| Crystal | Method | Remark | Conduction band offset of the second layer with respect to the first layer [eV] |
|---|---|---|---|
| β-Al₀.₅In₀.₂₅Ga₁.₂₅O₃/β-Al₀.₇₅In₀.₂₅GaO₃ interface, pseudomorphic on β-AlGaO₃(001) | an ML model of a dielectric-dependent hybrid+SOC | this method failed a lab check | 0.27 |
| NaSbO₃/Ba₀.₅Sr₀.₅Zr₀.₂₅Sn₀.₇₅O₃ interface, pseudomorphic on La₀.₅Y₀.₅ScO₃(001) | an ML model of a dielectric-dependent hybrid+SOC | this method failed a lab check | 2.45 |
| PbTi₀.₂₅Ge₀.₇₅O₃/La₀.₅Y₀.₅Sc₀.₅In₀.₅O₃ interface, pseudomorphic on SrZrO₃(001) | an ML model of a dielectric-dependent hybrid+SOC | this method failed a lab check | 2.93 |
| KNbO₃/Ba₀.₅Ca₀.₅TiO₃ interface, pseudomorphic on Ba₀.₅Ca₀.₅TiO₃(001) | an ML model of a dielectric-dependent hybrid+SOC | this method failed a lab check | 0.62 |